Estimated by a model fitted to DFT

[ML-estimated r2SCAN+rVV10] face-centered cubic Au(111)/columbite-type MgNb2O6(010) interface (remark: this method failed a lab check: work of separation): work of separation = 0.61 J/m²
[ML-estimated r2SCAN+rVV10] I4/mmm WSi2(110) on Pm-3m ZrRu(100): work of separation = 4.81 J/m²
[ML-estimated r2SCAN+rVV10] P42/mnm V8N(110) on I-43m Pd16S7(110): work of separation = 4.98 J/m²
[ML-estimated r2SCAN+rVV10] orthorhombic LaRh(010)/body-centered cubic W(100) interface: work of separation = 3.17 J/m²
[ML-estimated r2SCAN+rVV10] hexagonal Nb3S4(10-10)/hexagonal AlB2(10-11) interface: work of separation = 1.67 J/m²
[ML-estimated r2SCAN+rVV10] I4/mcm TiSb2(110) on P-3m1 TiSe2(0001): work of separation = 0.64 J/m²
[ML-estimated r2SCAN+rVV10] rhombohedral B13C2(0001)/hexagonal LaCu2(0001) interface: work of separation = 3.21 J/m²
[ML-estimated r2SCAN+rVV10] R-3m PtCoO2(01-12) on P4/mmm TaRu(101): work of separation = 3.74 J/m²
[ML-estimated r2SCAN+rVV10] cubic ZrRh3(100)/orthorhombic InS(010) interface (remark: this method failed a lab check: work of separation): work of separation = 2.92 J/m²
[ML-estimated r2SCAN+rVV10] chalcopyrite CuAlTe2(001)/cubic BaSnO3(110) interface: work of separation = 1.53 J/m²
[ML-estimated r2SCAN+rVV10] rhombohedral ScAlCO(01-12)/cubic Tl2PtCl6(110) interface: work of separation = 1.03 J/m²
[ML-estimated r2SCAN+rVV10] trigonal BeF2(01-11)/tetragonal CuInSe2(110) interface: work of separation = 0.5 J/m²